Estimates, from a fitted model

Columns: ML-estimated band gap [eV]; ML-estimated T_m [K]; ML-estimated hardness [HV]; ML-estimated bulk modulus [gigapascals]
Y0.8N1.2Br3 | 3.33 580 110 14.9
Gd2N6Zr3 | 1.83 2400 1500 172
CaH9Re | 3.81 670 200 29.4
AgGa0.52In0.48Te2 [#122] | 1.12 1000 170 38.1
BrHoO | 5.61 1700 280 46.6
Co2Mg3O12Si3 | 3.52 1900 1500 171
Zn0.3Cd0.7Se | 1.92 1400 110 56
Be3O6Sm2 | 5.75 2000 1200 154
GdVMo2O8 | 1.22 1600 764 98
InI2.85Br0.15 | 2.35 570 72 13.1
Ti0.98Bi0.02O2 | 3.17 2000 800 204
Al0.3Ga0.68As0.7P0.32 | 2.09 1500 686 78
CsGaPd2Se6 | 1.44 960 200 22.0
Y1.5Gd0.5S3 | 2.13 1800 330 78
CClI | 3.25 380 100 10.3
Al0.9In0.1Sb | 1.61 1200 380 55